Estimated by a model fitted to DFT

## Ti2N(110)–Ir(111) interface
ML-predicted r2SCAN+rVV10 results
remark: this method has passed no lab check, and failed one on pairs that react
ideal work of separation: 4.46 J/m^2

## MgO(100) covered by LaTe(100)
ML-predicted r2SCAN+rVV10 results
remark: this method failed a lab check: work of separation
ideal work of separation: 0.42 J/m^2

## Mo2N(001) covered by TiB2(10-12)
ML-predicted r2SCAN+rVV10 results
ideal work of separation: 4.56 J/m^2

## SrAs(10-10) covered by HfTe2(0001)
ML-predicted r2SCAN+rVV10 results
remark: this method failed a lab check: work of separation
ideal work of separation: 0.65 J/m^2

## Cmcm AgCuS(001) on I41/amd BaCu2O2(112)
ML-predicted r2SCAN+rVV10 results
ideal work of separation: 1.29 J/m^2

## WB2(0001) covered by PtGe(011)
ML-predicted r2SCAN+rVV10 results
ideal work of separation: 3.6 J/m^2

## c-BN(110) covered by Ag(111)
ML-predicted r2SCAN+rVV10 results
remark: this method failed a lab check: work of separation
ideal work of separation: 0.8 J/m^2

## Pm-3m LaSn3(100) on Pnma IrSi(101)
ML-predicted r2SCAN+rVV10 results
ideal work of separation: 2.3 J/m^2

## rhombohedral Ga2O3(01-12) covered by HoTl(110)
ML-predicted r2SCAN+rVV10 results
remark: this method failed a lab check: work of separation
ideal work of separation: 2.17 J/m^2

## Im-3m K(111) on I4/mmm Bi2O2Se(101)
ML-predicted r2SCAN+rVV10 results
remark: this method failed a lab check: work of separation
ideal work of separation: 0.84 J/m^2

## Nb5B6(010) covered by IrSi(101)
ML-predicted r2SCAN+rVV10 results
ideal work of separation: 4.38 J/m^2

## Sr3Ti2O7(001) covered by Ir3Si4(100)
ML-predicted r2SCAN+rVV10 results
remark: this method failed a lab check: work of separation
ideal work of separation: 1.22 J/m^2